{"compound": "MoIr on amorphous Al2O3", "method": "ML-r²SCAN", "remark": "a learned potential made the glass; this method failed a lab check", "effective work function (EWF) [eV]": 4.41}
{"compound": "WBi₂O₆ (001)", "space_group": "C2/m", "system": "from the bulk band edges", "method": "ML-HSE06", "VBM depth below vacuum [eV]": 6.86}
{"compound": "Al₆ZnNi₃", "space_group": "P222₁", "method": "ML-r²SCAN", "estimated bandgap energy [eV]": 0.00}
{"compound": "C₂₄H₃₄V₄O₆", "space_group": "P-1", "method": "ML-r2SCAN+rVV10", "me* [m₀]": 18.2}
{"compound": "Eu10Zn3Cd5Pd2", "space_group": "I4", "system": "(110) surface", "method": "ML-r²SCAN", "work function Φ [eV]": 2.92}
{"compound": "Ir₃Co₂Ca", "space_group": "P6/mmm", "method": "ML-r²SCAN", "formation enthalpy [eV atom⁻¹]": -0.14}
{"compound": "Ca5Ge2N6", "space_group": "C2/m", "system": "(100) surface", "method": "ML-r²SCAN", "VBM depth below vacuum [eV]": 2.97}
{"compound": "NbHTeO", "space_group": "R3m", "method": "ML-r2SCAN+rVV10", "hole effective mass mh* [m₀]": 0.70}
{"compound": "NiB (010) contact to ZnCr₂O₄ (100)", "method": "ML-r2SCAN+rVV10 with HSE06 band edges", "remark": "this method failed a lab check", "Schottky barrier Φn [eV]": 2.18}
{"compound": "PtPdMg", "space_group": "Pnma", "method": "ML-r²SCAN", "estimated bandgap energy [eV]": 0.00}
{"compound": "Y3Ni3In", "space_group": "Cmcm", "system": "(100) surface", "method": "ML-r²SCAN", "surface formation energy [J m⁻²]": 1.34}
{"compound": "YHS", "space_group": "P6₃/mmc", "method": "ML-r²SCAN", "compression modulus [GPa]": 96}